Estimates for ideal, clean interfaces

crystal & functional & remark & work of separation W$_{sep}$ [J m-2] \\
\hline
Im-3m Fe(100) on Pm-3m TmAu(111) & ML-predicted r²SCAN+rVV10 & - & 2.78 \\
P4/nmm CaHI(001) covered by I$\bar{4}$ Zr$_3$Te(100) & ML-predicted r²SCAN+rVV10 & this method failed a lab check: work of separation & 0.51 \\
I-42d ZnSnSb2(110) on I-42d AgAlTe2(110) & ML-predicted r²SCAN+rVV10 & - & 1 \\
Pm$\bar{3}$m Cu$_3$Au(100) covered by Pm$\bar{3}$m VIr$_3$(110) & ML-predicted r²SCAN+rVV10 & - & 4.08 \\
P2$_1$/c HfO$_2$(11$\bar{1}$) covered by P6$_3$/mmc Os(10$\bar{1}$0) & ML-predicted r²SCAN+rVV10 & this method failed a lab check: work of separation & 1.72 \\
Fm$\bar{3}$m NdSe(100) covered by P2$_1$3 CoSi(110) & ML-predicted r²SCAN+rVV10 & - & 1.98 \\
Im$\bar{3}$m Na(111) covered by Fm$\bar{3}$m Au(100) & ML-predicted r²SCAN+rVV10 & - & 1.78 \\
P$\bar{3}$m1 Nd$_2$O$_3$(0001) covered by Fm$\bar{3}$m Al(100) & ML-predicted r²SCAN+rVV10 & this method failed a lab check: work of separation & 1.01 \\
Y(0001)/MoSi-ended Mo$_3$Si(001) interface & ML-predicted r²SCAN+rVV10 & this method has passed no lab check, and failed one on pairs that react & 3.19 \\
R$\bar{3}$m NaLuS$_2$(10$\bar{1}$4) covered by P6$_3$/mcm Sc$_5$Ge$_3$(10$\bar{1}$0) & ML-predicted r²SCAN+rVV10 & this method failed a lab check: work of separation & 1.28 \\
Pm-3m HoHg(100) on P42/nmc ZrO2(100) & ML-predicted r²SCAN+rVV10 & this method failed a lab check: work of separation & 2.09 \\
P4/mbm Nb$_3$B$_2$(111) covered by Fm$\bar{3}$m Al(100) & ML-predicted r²SCAN+rVV10 & - & 3.79 \\